Surrogate-model predictions

ML-r²SCAN+rVV10 gives Fm-3m ZrO2(110) on F-43m ScPtSb(110) a W_sep of 1.66 J/m^2. ML-r²SCAN+rVV10 predicts that a film of Ti₂N(111) on BaSe(100) (remark: this method failed a lab check: work of separation) has a W_sep of 1.17 J/m^2. ML-r²SCAN+rVV10 gives a film of Ag₂F(01-11) on AlAs(110) (remark: this method failed a lab check: work of separation) a W_sep of 1.5 J/m^2. ML-r²SCAN+rVV10 gives a film of CuScO₂(11-20) on AlP(100) a W_sep of 2.23 J/m^2. ML-r²SCAN+rVV10 predicts that Im-3m Na(110) on R-3m Ti5Al2C3(0001) has a W_sep of 1.23 J/m^2. ML-r²SCAN+rVV10 predicts that a film of LaS(100) on CdGeAs₂(100) (remark: this method failed a lab check: work of separation) has a W_sep of 1.41 J/m^2. ML-r²SCAN+rVV10 gives a film of Sb₂Te(0001) on CaCd₂P₂(0001) (remark: this method failed a lab check: work of separation) a W_sep of 0.63 J/m^2. ML-r²SCAN+rVV10 predicts that a film of TlI(111) on AgGaSe₂(110) has a W_sep of 0.43 J/m^2. ML-r²SCAN+rVV10 gives a film of Sb(0001) on MgSiN₂(010) (remark: this method failed a lab check: work of separation) a W_sep of 0.47 J/m^2. ML-r²SCAN+rVV10 gives a film of Mo(110) on RbAgO(101) (remark: this method failed a lab check: work of separation) a W_sep of 0.49 J/m^2. ML-r²SCAN+rVV10 predicts that P63/mmc Ru(10-10) on Pm-3m RuAl(110) has a W_sep of 4.84 J/m^2. ML-r²SCAN+rVV10 predicts that a film of CaTiO₃(010) on BiOF(001) has a W_sep of 1.47 J/m^2.